# Predictions of a model fitted to DFT for known or invented materials (not simulated directly)

amorphous Al38Sr33Se29 oxynitride with 37% N / an ML model of a learned potential / mass density ρ$_{m}$: 3.9 g cm⁻³
AlN(000$\bar{1}$)–YCo$_{2}$ interface / ML-r²SCAN / γ$_{int}$: 1.6 J/m2
Ni(111) on top of TiSi-terminated Ti$_{5}$Si$_{3}$(0001) (Mn5Si3 structure) / ML-r2SCAN+rVV10 (remark: this method failed a lab check) / W$_{sep}$: 4.2 J/m2
La3Au3Sb4 (I-43d), (100) surface, from the bulk band edges / ML-r2SCAN+rVV10 / IP: 4.3 eV